Calculated results with some random noise added

| formula | space group | case | theory | remark | result |
|---|---|---|---|---|---|
| wurtzite AlN | P63mc | Ga on Al's site next to Zr on Al's site | approximate DFT-HSE06 | - | binding energy of the complex for Fermi level at the conduction band minimum (isolated defects minus complex) 0.01 eV |
| c-silicon | - | F_i-Sn_Si associate | approximate DFT-HSE06 | - | binding energy of the complex for neutral pair from neutral constituents (isolated defects minus complex) -0.2 eV |
| 4H-SiC | P63mc | vacancy of Si next to a vacancy of Si | approximate DFT-HSE06 | v_Si–v_Si(-1) can rearrange into a lower defect; v_Si–v_Si(-2) can rearrange into a lower defect; the host may rearrange around v_Si–v_Si(-1) | (2-/-) defect level above the top of the valence band 2.16 eV |
| monoclinic hafnium oxide | P2_1/c | Vac_O-Si_Hf associate | approximate DFT-HSE06 | - | binding energy of the complex for Si_Hf′ + Vac_O^{×} ⇌ (Si_Hf-Vac_O)′ (isolated defects minus complex) 1.03 eV |
| α-quartz silica | P3_221 | P_Si-F_O associate | approximate DFT-HSE06 | - | binding energy of the complex for F_O′ + P_Si′ ⇌ (F_O-P_Si)′′ (isolated defects minus complex) 0.6 eV |
| LiTaO3 | R3c | Be migration by the interstitial mechanism, rhombohedral, charge +2 | approximate DFT-r2SCAN | - | migration barrier in the (0 0 1) plane 0.32 eV |
| theta-alumina | - | Vac_O-Vac_O associate | approximate DFT-HSE06 | - | (-/0) defect level above the top of the valence band 6.38 eV |
| beta-Ga2O3 | C2/m | Mg on Ga's site next to a vacancy of Ga | approximate DFT-HSE06 | Mg_Ga–v_Ga(+1) can rearrange into a lower defect; the host may rearrange around Mg_Ga–v_Ga(+1); Mg_Ga–v_Ga(-1) has rearranged away from the named sites; Mg_Ga–v_Ga can rearrange into a lower defect | (-/+) defect level above the top of the valence band 1.4 eV |
| wurtzite zinc oxide | - | O-vacancy-assisted migration of O-site S, q=0 | approximate DFT-r2SCAN | In r2SCAN, at the highest saddle, a mostly filled level lies 0.18 eV above the host's conduction edge, so with that method's gap the defect may not hold this charge there | migration barrier in the (0 0 1) plane 3.31 eV |
| monoclinic zirconia | - | Ag diffusing interstitially, q=+2, unpaired electrons: 1 | approximate DFT-HSE06 | - | energy barrier for three-dimensional migration 2.75 eV |
| 2H-tungsten diselenide | - | Cl_Se-Cl_Se associate | approximate DFT-HSE06 | - | binding energy of the complex for neutral pair from neutral constituents (isolated defects minus complex) 0.8 eV |
| h-boron nitride | P6_3/mmc | N_B-B_N associate | approximate DFT-HSE06 | - | binding energy of the complex for B_N^{×} + N_B^{•} ⇌ (B_N-N_B)^{•} (isolated defects minus complex) 5.51 eV |
| zircon-type ZrSiO4 | - | N_O center | approximate DFT-HSE06 | N_O(+5) can rearrange into a lower defect; N_O(+5) may not be converged; the host may rearrange around N_O(+4); the host may rearrange around N_O(+5) | (4+/5+) defect level above the top of the valence band 0.79 eV |
| Ge | Fd-3m | Ga migration by the interstitial mechanism, diamond-cubic, charge +1 | approximate DFT-r2SCAN | - | energy barrier for three-dimensional migration 0.92 eV |
| ordered zinc-blende In0.5Ga0.5As | - | Br diffusing interstitially, q=+1 | approximate DFT-HSE06 | - | migration barrier in the (0 0 1) plane 1.13 eV |
| β-silicon nitride | - | Si_N-Mg_Si associate | approximate DFT-HSE06 | - | binding energy of the complex for Mg_Si′′ + Si_N^{×} ⇌ (Mg_Si-Si_N)′′ (isolated defects minus complex) 0.5 eV |
| 2H-molybdenum disulfide | P6_3/mmc | Vac_S-Se_S associate | approximate DFT-HSE06 | - | binding energy of the complex for Fermi level at the valence band maximum (isolated defects minus complex) -0.29 eV |
| zinc-blende Si0.5Ge0.5 | - | H_i-P_Ge associate, compositionally ordered alloy | approximate DFT-HSE06 | at or just beyond a band edge in HSE06 | (0/2+) defect level above the top of the valence band -0.01 eV |
| rock-salt magnesium oxide | - | O-vacancy-assisted migration of O-site F, q=+3 | approximate DFT-r2SCAN | The guest and the vacancy have formal charges of one sign, so they may repel, and be kept together only by the definition | energy barrier for three-dimensional migration 1.71 eV |
| ordered Hf0.5Zr0.5O2 | Pc | W_Hf-Si_Hf associate, compositionally ordered alloy | approximate DFT-HSE06 | - | binding energy of the complex for Si_Hf^{•} + W_Hf^{••} ⇌ (Si_Hf-W_Hf)^{•••} (isolated defects minus complex) 0.54 eV |
| wurtzite gallium nitride | - | N_i-As_N associate | approximate DFT-HSE06 | - | (0/+) defect level above the top of the valence band 2.43 eV |
| zinc-blende gallium arsenide | F-43m | Cu_Ga-B_Ga associate | approximate DFT-HSE06 | - | binding energy of the complex for B_Ga^{×} + Cu_Ga′ ⇌ (B_Ga-Cu_Ga)′ (isolated defects minus complex) 0.27 eV |
| bixbyite indium oxide | Ia-3 | Vac_O-Ti_In associate | approximate DFT-HSE06 | - | binding energy of the complex for neutral pair from neutral constituents (isolated defects minus complex) -0.1 eV |
| C54 titanium disilicide | - | Ti-vacancy-assisted migration of Ti-site Mg | approximate DFT-r2SCAN | 2 of the search's elastic bands or relaxations gave no result, which could hide a lower path | energy barrier for three-dimensional migration 4.26 eV |